According to ML-r2SCAN, amorphous Sr36Al31Ta23Si10 oxide (remark: a learned potential made the glass) has a ΔE_form of -3.17 eV per atom. According to ML-r2SCAN, Si₀.₆₆La₀.₁₉Y₀.₁₅O₁.₈₃ glass (remark: a learned potential made the glass) has a ΔE_form of -3.21 eV per atom. According to ML-r2SCAN, LaSiTaOxNy glass (La:Si:Ta = 50:41:9, O:N = 60:40) (remark: a learned potential made the glass) has a ΔE_form of -2.55 eV per atom. According to ML-r²SCAN+D3, Ga₀.₁₄Ge₀.₂₈S₀.₅₈ glass (remark: a learned potential made the glass) has a ΔE_form of -0.39 eV per atom. At the ML-r2SCAN level, Ta₀.₅₈Ti₀.₄₂O₂.₂₉ glass (remark: a learned potential made the glass) shows a ΔE_form of -2.75 eV per atom. According to ML-r²SCAN+D3, amorphous Ge21S53Sb26 (remark: a learned potential made the glass) has a ΔE_form of -0.19 eV per atom. According to ML-r2SCAN, Ti₀.₆Ta₀.₃₁Sr₀.₀₉O₂.₀₆₅ glass (remark: a learned potential made the glass) has a ΔE_form of -2.81 eV per atom. At the ML-r2SCAN level, Si₀.₇₉Al₀.₁₇Sr₀.₀₄O₁.₈₇₅ glass (remark: a learned potential made the glass) shows a ΔE_form of -2.96 eV per atom. According to ML-r2SCAN, amorphous Ge65Sr35 oxynitride with 14% N (remark: a learned potential made the glass) has a ΔE_form of -2.23 eV per atom. At the ML-r²SCAN+D3 level, amorphous As33Ga6Se53Te8 (remark: a learned potential made the glass) shows a ΔE_form of -0.08 eV per atom. At the ML-r2SCAN level, TaSiMgOxNy glass (Ta:Si:Mg = 39:40:21, O:N = 77:23) (remark: a learned potential made the glass) shows a ΔE_form of -2.44 eV per atom. At the ML-r2SCAN level, SiSrScOxNy glass (Si:Sr:Sc = 74:15:11, O:N = 91:9) (remark: a learned potential made the glass) shows a ΔE_form of -2.88 eV per atom. At the ML-r2SCAN level, TiSiOxNy glass (Ti:Si = 52:48, O:N = 94:6) (remark: a learned potential made the glass) shows a ΔE_form of -2.82 eV per atom. At the ML-r2SCAN level, glassy SiO2-SrO-Ta2O5 (molar ratio 80.4:16.5:3.1) (remark: a learned potential made the glass) shows a ΔE_form of -2.99 eV per atom. At the ML-r²SCAN+D3 level, amorphous Ge41Ga11S48 (remark: a learned potential made the glass) shows a ΔE_form of -0.25 eV per atom. According to ML-r2SCAN, Sc₀.₇₅Mg₀.₁₆Si₀.₀₉O₁.₄₆₅ glass (remark: a learned potential made the glass) has a ΔE_form of -3.39 eV per atom. According to ML-r2SCAN, amorphous Sc52As48 oxide (remark: a learned potential made the glass) has a ΔE_form of -2.74 eV per atom. According to ML-r²SCAN+D3, Ge₀.₁₅Si₀.₁₅Te₀.₇ glass (remark: a learned potential made the glass) has a ΔE_form of 0.05 eV per atom. At the ML-r2SCAN level, AlGaOxNy glass (Al:Ga = 52:48, O:N = 91:9) (remark: a learned potential made the glass) shows a ΔE_form of -2.53 eV per atom. At the ML-r2SCAN level, Ti₀.₅₈Ta₀.₂₇Si₀.₁₅O₂.₁₃₅ glass (remark: a learned potential made the glass) shows a ΔE_form of -2.84 eV per atom. According to ML-r²SCAN+D3, Ge₀.₁₉Si₀.₁₃Sb₀.₁₃Se₀.₅₅ glass (remark: a learned potential made the glass) has a ΔE_form of -0.21 eV per atom. At the ML-r2SCAN level, amorphous Ge56Ta36Sc8 oxide (remark: a learned potential made the glass) shows a ΔE_form of -2.53 eV per atom. According to ML-r2SCAN, amorphous Si53Sc25Al19Y3 oxide (remark: a learned potential made the glass) has a ΔE_form of -3.15 eV per atom. According to ML-r2SCAN, amorphous Sc42Si38Sr20 oxide (remark: a learned potential made the glass) has a ΔE_form of -3.35 eV per atom. At the ML-r²SCAN+D3 level, Ge₀.₁₁Si₀.₂₄As₀.₁₂Te₀.₀₇Se₀.₄₆ glass (remark: a learned potential made the glass) shows a ΔE_form of -0.19 eV per atom. According to ML-r2SCAN, glassy SiO2-Ta2O5 (molar ratio 75:25) (remark: a learned potential made the glass) has a ΔE_form of -2.92 eV per atom. According to ML-r2SCAN, SiNbOxNy glass (Si:Nb = 69:31, O:N = 80:20) (remark: a learned potential made the glass) has a ΔE_form of -2.43 eV per atom. According to ML-r2SCAN, SiLaAlOxNy glass (Si:La:Al = 44:42:14, O:N = 63:37) (remark: a learned potential made the glass) has a ΔE_form of -2.59 eV per atom. At the ML-r2SCAN level, amorphous Si57Mg43 oxynitride with 27% N (remark: a learned potential made the glass) shows a ΔE_form of -2.38 eV per atom. According to ML-r²SCAN+D3, Ga₀.₀₈As₀.₁₅Sb₀.₁₄Se₀.₁₈S₀.₄₅ glass (remark: a learned potential made the glass) has a ΔE_form of -0.21 eV per atom. According to ML-r²SCAN+D3, Ge₀.₂₈As₀.₀₅Se₀.₆₇ glass (remark: a learned potential made the glass) has a ΔE_form of -0.15 eV per atom. At the ML-r2SCAN level, SiTiOxNy glass (Si:Ti = 62:38, O:N = 68:32) (remark: a learned potential made the glass) shows a ΔE_form of -2.27 eV per atom.